# Estimates from a network trained on simulations for known or invented materials

amorphous La54Si33Ti13 oxide by an ML model of a learned potential -> volumetric mass density 4.91 g/cm3
amorphous As44S56 by an ML model of a learned potential -> volumetric mass density 3.06 g/cm3
amorphous Si50Sr43Sc7 oxide by an ML model of a learned potential -> volumetric mass density 3.47 g/cm3
amorphous Ta-Si-Y-O-N (cation ratio Ta:Si:Y = 53:30:17, N/(N+O) = 0.18) by an ML model of a learned potential -> volumetric mass density 5.82 g/cm3
amorphous Si68Al20Ta12 oxide by an ML model of a learned potential -> volumetric mass density 2.85 g/cm3
amorphous AlMgTiOx (Al:Mg:Ti = 51:27:22) by an ML model of a learned potential -> volumetric mass density 3.25 g/cm3
amorphous GeMgTaOx (Ge:Mg:Ta = 73:17:10) by an ML model of a learned potential -> volumetric mass density 3.85 g/cm3
amorphous Si-Y-Mg-O-N (cation ratio Si:Y:Mg = 49:35:16, N/(N+O) = 0.31) by an ML model of a learned potential -> volumetric mass density 3.78 g/cm3